Output of a DFT surrogate for known or invented materials (not first-principles results).

ML-r²SCAN+U predicts that Mg₆ZnIr₃O₁₉ (P1) has a P-wave velocity VP of 5.72 km s⁻¹.